Formula & Symmetry & System & Functional & Result \\
\hline
YVO4 & Cmcm & at 300 K & ML-r²SCAN & isotopically pure lattice thermal conductivity 7 W/(m K) \\
Si2As2O7 & P3 & at 300 K & ML-r²SCAN+U & isotopically pure lattice thermal conductivity 4 W/(m K) \\
orthorhombic TiNiO$_4$ & Pmc2$_1$ & at 300 K & ML-r²SCAN+U+rVV10 & isotopically pure lattice thermal conductivity 15 W/(m K) \\
Y3TeAuS2O6 & I41/a & at 300 K & ML-r²SCAN & isotopically pure lattice thermal conductivity 2.1 W/(m K) \\
tetragonal Mg$_3$Ag$_2$Te$_3$Se$_4$ & I-4 & temperature: 300 & ML-r²SCAN & mean lattice thermal conductivity with one isotope of each element at 300 K by the Boltzmann equation in r2SCAN 0.9 W/(m K) \\
monoclinic SrP$_2$TeO$_8$ & P2$_1$/c & at 300 K & ML-r²SCAN & isotopically pure lattice thermal conductivity 1.8 W/(m K) \\
monoclinic La$_5$AlSi$_2$O$_{13}$ & Pm & - & ML-r²SCAN & mean lattice thermal conductivity with one isotope of each element at 300 K by the Boltzmann equation in r2SCAN 1.5 W/(m K) \\
tetragonal K$_2$HgGeS$_4$ & I-42m & at 300 K & ML-r²SCAN & isotopically pure lattice thermal conductivity 1.0 W/(m K) \\
Rb3Sr2La4TlO10 & Pnna & - & ML-r²SCAN & mean lattice thermal conductivity with one isotope of each element at 300 K by the Boltzmann equation in r2SCAN 1.6 W/(m K) \\
cubic Li$_3$Bi$_3$Te$_2$O$_{12}$ & Ia-3d & temperature: 300 & ML-r²SCAN & mean lattice thermal conductivity with one isotope of each element at 300 K by the Boltzmann equation in r2SCAN 1.9 W/(m K) \\
orthorhombic CsKMo$_3$O$_{10}$ & Pnma & - & ML-r²SCAN & mean lattice thermal conductivity with one isotope of each element at 300 K by the Boltzmann equation in r2SCAN 0.9 W/(m K) \\
orthorhombic CuHgAlS$_3$ & P222$_1$ & temperature: 300 & ML-r²SCAN & mean lattice thermal conductivity with one isotope of each element at 300 K by the Boltzmann equation in r2SCAN 1.1 W/(m K) \\
monoclinic BaCr$_2$Nb$_2$O$_{11}$ & C2 & at 300 K & ML-r²SCAN+U & isotopically pure lattice thermal conductivity 1.6 W/(m K) \\
monoclinic Pb$_2$CaWO$_6$ & C2 & temperature: 300 & ML-r²SCAN & mean lattice thermal conductivity with one isotope of each element at 300 K by the Boltzmann equation in r2SCAN 1.0 W/(m K) \\
orthorhombic Ba$_2$SmBiS$_5$ & Cmc2$_1$ & - & ML-r²SCAN+rVV10 & mean lattice thermal conductivity with one isotope of each element at 300 K by the Boltzmann equation in r2SCAN 1.7 W/(m K) \\
monoclinic Ni$_2$Pt$_3$O$_8$ & C2/m & - & ML-r²SCAN & mean lattice thermal conductivity with one isotope of each element at 300 K by the Boltzmann equation in r2SCAN 29 W/(m K) \\